Machine-learning estimates, not calculations

[ML-r2SCAN+rVV10] NbPd3(001) (I4/mmm)/SnO(001) (P4/nmm) (remark: this method failed a lab check: work of separation): work of separation = 1.9 J/m²
[ML-r2SCAN+rVV10] Cr(100) (Im-3m)/MgS(100) (Fm-3m) (remark: this method failed a lab check: work of separation): work of separation = 1.1 J/m²
[ML-r2SCAN+rVV10] Fm-3m ZrC(100) on Fm-3m PrN(100) (remark: this method failed a lab check: work of separation): work of separation = 1.3 J/m²
[ML-r2SCAN+rVV10] Nb3B2(111) (P4/mbm)/PdTe(10-10) (P63/mmc): work of separation = 2.6 J/m²
[ML-r2SCAN+rVV10] P6/mmm NbAu2(10-11) on I-42d AgAlSe2(110) (remark: this method failed a lab check: work of separation): work of separation = 1.5 J/m²
[ML-r2SCAN+rVV10] P63/mmc PtSb(10-10) on P-3m1 TiSe2(0001): work of separation = 0.4 J/m²
[ML-r2SCAN+rVV10] Hf3Te2(001) (I4/mmm)/RbAlF4(100) (P4/mbm) (remark: this method failed a lab check: work of separation): work of separation = 0.2 J/m²
[ML-r2SCAN+rVV10] Zr5Si3(10-10) (P63/mcm)/Li2Te(110) (Fm-3m) (remark: this method failed a lab check: work of separation): work of separation = 1.4 J/m²